Estimated by a model fitted to DFT

{"compound": "tetragonal NbAs(103)/hexagonal MoP(0001)", "method": "ML-predicted r2SCAN+rVV10", "work of separation [J m-2]": 3.85}
{"compound": "tetragonal CuAu(001)/hexagonal LaZn5(10-10)", "method": "ML-predicted r2SCAN+rVV10", "work of separation [J m-2]": 3.16}
{"compound": "cubic V3Si(110)/cubic LuPd(110)", "method": "ML-predicted r2SCAN+rVV10", "work of separation [J m-2]": 3.35}
{"compound": "rhombohedral NaNO3(0001)/trigonal Pr2O3(0001)", "method": "ML-predicted r2SCAN+rVV10", "work of separation [J m-2]": 0.9}